Compound & Symmetry & Theory & Vibrational free energy at 50 K [meV per atom] \\
\hline
YBiO$_4$ & C2/c & ML-DFT-r2SCAN & 60.4 \\
half-Heusler YNiSb & - & ML-DFT-r2SCAN & 27.5 \\
Sr$_3$Pt$_2$Sn$_4$ & C2/m & ML-DFT-r2SCAN & 17.8 \\
ordered Cs$_{2.25}$Rb$_{0.75}$Al$_2$P$_3$O$_{12}$ & Cmc2$_1$ & ML-DFT-r2SCAN & 85.0 \\
Ca$_2$Pd$_5$B$_4$ & Fmmm & ML-DFT-r2SCAN & 49.1 \\
La$_3$MgGaS$_7$ & P6$_3$ & ML-DFT-r2SCAN & 35.6 \\
Cu$_6$Fe$_2$CaS$_8$ & P-4m2 & ML-DFT-r2SCAN & 35.6 \\
Zn$_3$B$_7$O$_{13}$Cl & R3c & ML-DFT-r2SCAN & 114.0 \\
BeS & P63mc & ML-DFT-r2SCAN & 75.6 \\
RaLa$_2$ZrO$_6$ & Immm & ML-DFT-r2SCAN & 48.7 \\
SrRh$_2$(SeO$_3$)$_4$ & P2/m & ML-DFT-r2SCAN & 69.2 \\
K3Rb4Zr3Tl2Cl18 & Fmmm & ML-r2SCAN+U+rVV10 & 21.9 \\